Crystal  Method  Remark  E$_{form}$ [eV atom⁻¹]
Te-Ga-S glass (19 at.% Ga and 16 at.% S, balance Te)  ML-r2SCAN+rVV10  a learned potential made the glass  -0.17